Estimated by a model fitted to DFT

{"formula": "CuZn(110)/HfO2(−111) (baddeleyite type)", "xc": "ML-estimated r2SCAN+rVV10", "remark": "this method failed a lab check: a work of adhesion's change between two substrates", "work of separation [J m-2]": 0.9}
{"formula": "HfO2(001) [P42/nmc] on BiInO3(110) [Pna21]", "xc": "ML-estimated r2SCAN+rVV10", "work of separation [J m-2]": 1.1}
{"formula": "NiAl(110) on YAlO3(100) (orthorhombic perovskite structure)", "xc": "ML-estimated r2SCAN+rVV10", "remark": "this method failed a lab check: a work of adhesion's change between two substrates", "work of separation [J m-2]": 1.4}
{"formula": "IrO2(100) [P42/mnm] on HfO2(010) [Pbca]", "xc": "ML-estimated r2SCAN+rVV10", "remark": "this method failed a lab check: work of separation", "work of separation [J m-2]": 2.6}
{"formula": "La(001)/orthorhombic perovskite-type CaSnO3(001)", "xc": "ML-estimated r2SCAN+rVV10", "remark": "this method failed a lab check: a work of adhesion's change between two substrates", "work of separation [J m-2]": 3.2}
{"formula": "ZrTe(11-20) [P-6m2] on NaMgF3(010) [Pnma]", "xc": "ML-estimated r2SCAN+rVV10", "remark": "this method failed a lab check: work of separation", "work of separation [J m-2]": 0.6}
{"formula": "Im-3m Cr(110) on P63/mmc Mg(10-11)", "xc": "ML-estimated r2SCAN+rVV10", "work of separation [J m-2]": 2.6}
{"formula": "Fddd TiGe2(111) on Cmcm AgCuS(010)", "xc": "ML-estimated r2SCAN+rVV10", "remark": "this method failed a lab check: work of separation", "work of separation [J m-2]": 1.2}
{"formula": "RuAl(110)/TiSi2(010) (C49 type)", "xc": "ML-estimated r2SCAN+rVV10", "remark": "this method has passed no lab check, and failed one on pairs that react", "work of separation [J m-2]": 4.1}
{"formula": "C(110) [Fd-3m] on CuBSe2(110) [I-42d]", "xc": "ML-estimated r2SCAN+rVV10", "work of separation [J m-2]": 1.2}
{"formula": "I4/mmm TiAl3(112) on Pmmm KAuO2(010)", "xc": "ML-estimated r2SCAN+rVV10", "remark": "this method failed a lab check: work of separation", "work of separation [J m-2]": 0.3}
{"formula": "CsAgO(101) [I4/m] on SrCO3(001) [Pnma]", "xc": "ML-estimated r2SCAN+rVV10", "work of separation [J m-2]": 0.6}
{"formula": "Ta5B6(010) [Cmmm] on WC(10-10) [P-6m2]", "xc": "ML-estimated r2SCAN+rVV10", "work of separation [J m-2]": 5.1}
{"formula": "Fddd TiGe2(001) on I-4 Ti3Ge(110)", "xc": "ML-estimated r2SCAN+rVV10", "work of separation [J m-2]": 3.2}
{"formula": "Pt3Sn(111)/FeB-type HfSi(210)", "xc": "ML-estimated r2SCAN+rVV10", "remark": "this method has passed no lab check, and failed one on pairs that react", "work of separation [J m-2]": 3.5}
{"formula": "TmAu(110) [Pm-3m] on CdCl2(0001) [R-3m]", "xc": "ML-estimated r2SCAN+rVV10", "remark": "this method failed a lab check: work of separation", "work of separation [J m-2]": 0.8}